ML-r²SCAN+rVV10 predicts that P63/mmc NiSb (10-11) grown on Fm-3m Pt (111) (remark: this method failed a lab check) has a work of interfacial separation of 3.21 J/m^2.
ML-r²SCAN+rVV10 predicts that Fm-3m RbF (100) grown on Fm-3m CaSe (100) (remark: this method failed a lab check) has a work of interfacial separation of 0.47 J/m^2.
ML-r²SCAN+rVV10 gives Pnma SrCaSn (101) grown on I41/a CaWO4 (001) (remark: this method failed a lab check) a work of interfacial separation of 0.89 J/m^2.
ML-r²SCAN+rVV10 predicts that I4/mmm ZrAl3 (001) grown on P-3m1 Ge2Sb2Te5 (0001) (remark: this method failed a lab check) has a work of interfacial separation of 1.11 J/m^2.
ML-r²SCAN+rVV10 gives I4/mmm In (101) grown on Pca21 PtGeSe (010) (remark: this method failed a lab check) a work of interfacial separation of 1.11 J/m^2.
ML-r²SCAN+rVV10 predicts that P42/mnm MgTa2O6(100) on F-43m ZnS(100) (remark: this method failed a lab check) has a work of interfacial separation of 0.89 J/m^2.
ML-r²SCAN+rVV10 predicts that I4/mcm Mo5Si3 (101) grown on P21/m HfS3 (001) (remark: this method failed a lab check) has a work of interfacial separation of 1.98 J/m^2.
ML-r²SCAN+rVV10 predicts that P-3m1 MgI2 (0001) grown on Pnma SnTe (100) (remark: this method failed a lab check) has a work of interfacial separation of 0.23 J/m^2.
ML-r²SCAN+rVV10 gives Im-3m Li(110) on R-3c TeO3(01-12) (remark: this method failed a lab check) a work of interfacial separation of 6.03 J/m^2.
ML-r²SCAN+rVV10 predicts that Pm-3n V3Sn (100) grown on Immm Nb3B4 (001) (remark: this method failed a lab check) has a work of interfacial separation of 4.44 J/m^2.
ML-r²SCAN+rVV10 predicts that P212121 As2O5 (100) grown on I-42d CuAlTe2 (110) (remark: this method failed a lab check) has a work of interfacial separation of 1.39 J/m^2.
ML-r²SCAN+rVV10 gives P4/mbm Nb3B2(100) on P-3m1 PtS2(0001) (remark: this method failed a lab check) a work of interfacial separation of 2.69 J/m^2.
ML-r²SCAN+rVV10 gives Cmcm HfSi2 (010) grown on Pnnm InSe (010) (remark: this method failed a lab check) a work of interfacial separation of 2.09 J/m^2.
ML-r²SCAN+rVV10 predicts that Cmcm V2B3 (010) grown on Fm-3m YN (100) (remark: this method failed a lab check) has a work of interfacial separation of 2.39 J/m^2.
ML-r²SCAN+rVV10 predicts that Fd-3m MgAl2O4(100) on Pn-3m Cu2O(110) (remark: this method failed a lab check) has a work of interfacial separation of 1.79 J/m^2.
ML-r²SCAN+rVV10 predicts that P-3m1 La2O3 (0001) grown on P2/c GdTaO4 (001) (remark: this method failed a lab check) has a work of interfacial separation of 1.69 J/m^2.
ML-r²SCAN+rVV10 gives Pm-3n Nb3Au (111) grown on I41/amd TiO2 (112), fit 3 (remark: this method failed a lab check) a work of interfacial separation of 2.32 J/m^2.
ML-r²SCAN+rVV10 predicts that P63/mmc Ti2AlN (0001) grown on Fm-3m SrF2 (110) (remark: this method failed a lab check) has a work of interfacial separation of 0.80 J/m^2.
ML-r²SCAN+rVV10 predicts that I-42m Ag2BaGeS4 (110) grown on Pnma SrGd2O4 (001) (remark: this method failed a lab check) has a work of interfacial separation of 0.89 J/m^2.
ML-r²SCAN+rVV10 gives P-4m2 CdZnTe2 (100) [zincblende (110)] grown on P6/mmm MgB2 (10-11) (remark: this method failed a lab check) a work of interfacial separation of 0.98 J/m^2.
ML-r²SCAN+rVV10 gives P21/m TiS3 (001) grown on P63mc ZnO (10-10) (remark: this method failed a lab check) a work of interfacial separation of 0.47 J/m^2.
ML-r²SCAN+rVV10 predicts that Fm-3m TaC (100) grown on P63/mmc Cr2SiHf (0001) (remark: this method failed a lab check) has a work of interfacial separation of 3.55 J/m^2.
ML-r²SCAN+rVV10 gives Pm-3m TbZn (111) grown on Fd-3m Ge (110) (remark: this method failed a lab check) a work of interfacial separation of 2.83 J/m^2.
ML-r²SCAN+rVV10 gives Pbcn Rh2S3 (100) grown on Fm-3m BaO (100) (remark: this method failed a lab check) a work of interfacial separation of 0.92 J/m^2.